Approximate values from a learned model for real and hypothetical materials (not first-principles results)

rhombohedral Co₂Fe₃Mo(AsO₄)₆ (No. 146) was studied in ML-r2SCAN+U shifted to the HSE06 gap, where its n∞ equals 1.96.
Within ML-r2SCAN+rVV10 shifted to the HSE06 gap, monoclinic C₁₆H₁₅N (No. 4) is found to have a n∞ of 1.84.
Within ML-r2SCAN shifted to the HSE06 gap+SOC, monoclinic LaYIn₂Se₄ (No. 10) is found to have a n∞ of 2.89.
Within ML-r2SCAN+rVV10 shifted to the HSE06 gap, monoclinic C₆H₅ClN₂O (No. 14) is found to have a n∞ of 1.80.